Estimates, from a fitted model

For each compound: ML-estimated unit-cell parameter c [angstroms]; ML-estimated total thermal conductivity [W/(cm K)]
Gd2Ir3Ge5 [P4/mnc] 6.1 0.036
Sr6Y2Zr4O17 [P63/mmc] 12.6 0.024
Ba2LiCoSi2 [P4/nmm, tetragonal] 8.4 0.016
CsAg7Se4 [P4/n, tetragonal] 5.7 0.0022
FPt3 [I4/mmm, tetragonal] 7.1 0.28
ScPW [P-62m, hexagonal] 3.85 0.13
H8PdC4S2F2 [P43212] 9.6 0.016
Li3FeBr6 [I4/mmm, tetragonal] 14.2 0.013
Ca2Pd3Br2O4 [I4/mmm] 11.3 0.034
HAg [P63mc, hexagonal] 4.49 0.032
Ge(AuTe)2 [I41/amd, tetragonal] 11.1 0.0068
Mn2CdN [P63/mmc, hexagonal] 10.3 0.11
Cu2.09Zn1.007Pd0.053Ge0.95Se4 [I-4, tetragonal] 10.9 0.031
GdAuSb [P-62m, hexagonal] 7.5 0.015
GdCo4.8Ni0.2 [P6/mmm] 4.14 0.20
KLi6NbO6 [R-3m, rhombohedral] 13.5 0.022
K4Ag7Sn2 [R-3m, rhombohedral] 23.7 0.16
Rb2MnBr1.2F2.8 [I4/mmm, tetragonal] 15.5 0.012
Cu3Ga2 [R-3m, rhombohedral] 15.2 0.79
Hf0.08Ti0.92 [P63/mmc, hexagonal] 5.4 0.16
Ca2Co9B6 [R-3c, rhombohedral] 5.8 0.13
Ba0.65K0.35Co2As2 [I4/mmm] 14.5 0.10
Yb0.3Ca0.7 [P63/mmc, hexagonal] 12.5 0.14
Ca2BeGe2O7 [P-421m, tetragonal] 4.90 0.025